Surrogate-model predictions

Q: What does ML-r²SCAN+rVV10 give for a cubic HoHg(110)/trigonal SrMg2As2(0001) stack (remark: this method failed a lab check: work of separation)?
A: The work of separation is 1.3 J/m².

Q: What does ML-r²SCAN+rVV10 give for a film of Nb(110) on MoO2(−101) (tugarinovite type) (remark: this method has passed no lab check, and failed one on pairs that react)?
A: The work of separation is 3.35 J/m².

Q: What does ML-r²SCAN+rVV10 give for I41md TaP(001) on Pa-3 PtAs2(110) (remark: this method failed a lab check: work of separation)?
A: The work of separation is 3.7 J/m².

Q: What does ML-r²SCAN+rVV10 give for an orthorhombic Cu2CdSiSe4(010)/monoclinic LuTaO4(010) stack?
A: The work of separation is 0.25 J/m².